# Machine-learning estimates (not first-principles results)

[ML-DFT (r2SCAN)] Zr6IrFe intermetallic (I4/mmm, #139): reflectivity (550 nm) = 58.8 %
[ML-DFT (r2SCAN)] Pb2ZrTiO6 (lead zirconium titanium oxide) (P3, #143): net magnetic moment μ = 0.000 μB/atom
[ML-DFT (r2SCAN)] BaGeSO6 (P312, #149): max. longitudinal piezo voltage constant g = 17 mV m/N
[ML-r2SCAN+rVV10] SbB3Se5 (I2_12_12_1, #24): net magnetic moment μ = 0.000 μB/atom
[ML-r2SCAN+rVV10] Ag(111) on CaTiO3(100) (orthorhombic perovskite structure): equilibrium interface separation d_eq = 2.26 Å
[ML-r2SCAN+rVV10 shifted to the HSE06 gap] C28H36O2 (P-1, #2): refractive index n (λ → ∞) = 1.71
[ML-r2SCAN+rVV10] amorphous S-Te-Li-As (14 at.% Te, 9 at.% Li and 6 at.% As, balance S) (remark: a learned potential made the glass): avg. bond length = 2.280 Å
[ML-r2SCAN with HSE06 band edges] ZnSiO3 (C2/c), N on O's site, in the growth that favours it most (remark: further charges may be stable): E_f(q = -1, E_F = E_VBM) = 4.85 eV
[ML-r2SCAN+rVV10] Au2Pd4SnBi3 (P-4m2): interband contribution to ε_2 at 0.5 eV = 96
[ML-r2SCAN+rVV10] Cs2Sn2S5 (cesium tin sulfide) (C2/c, #15): cohesive energy with SOC = 3.55 eV per atom
[ML-DFT (r2SCAN)] AgPtGaAl (P4mm): small-sphere absorption in water over the 700–1350 nm range = 5.05 μm²/μm³
[ML-r2SCAN+rVV10] TlAgSe2 (thallium silver selenide) (Cmmm, #65): daylight transmission at 10 nm thickness = 51.4 %